Estimates, from a fitted model

# ML-estimated band gap [electronvolts]; ML-estimated heat of formation [eV per atom]; ML-estimated volume per atom [Å³]
CaTi3Y2O10: 3.4 -3.6 11.6
Si₀.₉₅C₀.₀₅: 1.0 -0.01 19.0
Ir0.75Sn0.25C: 1.2 0.29 12.5
La₁.₉Nd₀.₁FeSbO₇ [Imma, no. 74]: 2.3 -2.8 13.1
CsGdCo0.97Zn0.03S3: 1.9 -1.6 27
VRb₀.₈Ag₁.₂I₃O₁₁: 2.4 -0.8 15.7
Zn₀.₉₃Hg₀.₀₇Te: 1.9 -0.56 28
CsGaO₂: 4.9 -2.1 18.3
RbGaS₃: 2.8 -1.0 27
CaZrGe₂O₇: 5.4 -2.8 13.1
NdMgTi₃AsO₇: 1.0 -3.1 12.7
TeCl₂ (tellurium dichloride): 2.3 -0.51 30
Y1.11Bi0.89Se3: 0.67 -1.2 27
SnZr0.38Ge0.62Se3: 1.1 -0.65 26
B₂Cu₀.₅Zn₀.₅O₄: 3.8 -2.4 8.6
K2InGaS4: 3.3 -1.2 26